Read every value below as a machine-learned estimate of what the stated method would give, not as a calculation or measurement. Some random noise has been added.

Evaluating the binding energy of the complex (neutral pair from neutral constituents, isolated defects minus complex) for interstitial Au next to interstitial Zr in diamond-cubic Ge (Fd-3m) with ML-predicted hybrid DFT (HSE06) gives 1.2 eV.
[ML-predicted hybrid DFT (HSE06)] The E_b (energy cost of separating the pair) for neutral defects for Be on Ge's site next to interstitial Mn in zinc-blende SiGe (F-43m, an ordered alloy) is 1.9 eV.
We report the ML-predicted hybrid DFT (HSE06) complex binding energy for neutral pair from neutral constituents (positive = bound) for an yttrium vacancy next to a vanadium atom occupying an yttrium lattice site in C-type O$_3$Y$_2$ as 5.75 eV.
In the ML-predicted hybrid DFT (HSE06) description of In on Ge's site next to N on Ge's site in zinc-blende SiGe (F-43m, an ordered alloy), the Eb for neutral defects (energy cost of separating the pair) is 1.6 eV.
Within ML-predicted DFT (r2SCAN), the segregation energy (dopant energy at the best interface site minus that inside the semiconductor) for C occupying one Si site at an interface site in the a-HfTiO4/Si(001) stack (remark: an idealized interface; a learned potential made the glass) comes to -1.1 eV.
The ML-predicted hybrid DFT (HSE06) binding energy (isolated defects minus complex) for neutral defects for the (Na_Ge + Cu_i) complex in germanium is 2.1 eV.
Here the dopant segregation energy (best interface site relative to the semiconductor interior, negative if the interface is preferred) for an extra Nb atom between lattice sites at the interface of GdSi2 on Si(110) (remark: an idealized interface) is given by ML-predicted DFT (r2SCAN) as about -2.5 eV.
System: one F atom in an interstitial position at the interface between Ti3Pt5 and Si(110) (remark: an idealized interface); functional: ML-predicted DFT (r2SCAN); segregation energy (negative when the best interface site is more stable than a site inside the semiconductor): -1.0 eV.
Question: For the complex formed when an interstitial C atom joins a vacancy with four N on neighbouring lattice sites in diamond cubic silicon (Fd-3m) (remark: all defects neutral), what is the stepwise interstitial binding energy in ML-predicted hybrid DFT (HSE06)? Answer: about 1.60 eV.
As for one Na atom in an interstitial position where V3Sn meets Si(110) (remark: an idealized interface), the segregation energy (negative when the best interface site is more stable than a site inside the semiconductor) with ML-predicted DFT (r2SCAN) comes out at -1.5 eV.
The ML-predicted hybrid DFT (HSE06) number for the binding energy (positive if they attract) (between neutral defects) of the complex formed by bismuth on a lattice site and nickel on a lattice site (Bi_Si–Ni_Si) in Si-I is 1.72 eV.
With ML-predicted r2SCAN+rVV10, the interfacial work of separation for Os(0001) on ZnO(10-10) (wurtzite structure) with 9.9 H atoms per square nanometre trapped beneath the film (remark: this method failed a lab check: a work of adhesion's change between two substrates) is about 1.2 J m-2.
The ML-predicted hybrid DFT (HSE06) number for the complex binding energy (neutral defects, energy released on pairing) of the Zn_i–O_Si center in zincblende SiGe (ordered alloy) is about 2.9 eV.
For reference, the ML-predicted DFT (r2SCAN) work of adhesion (energy per area to part the interface into relaxed surfaces, leaving the impurity where the energy is lower) for a layer of W(110) on a substrate of CaF2(111) (fluorite structure) with O at 0.45 monolayer coverage sandwiched between them (remark: not checked against measurements) is 0.27 J m-2.
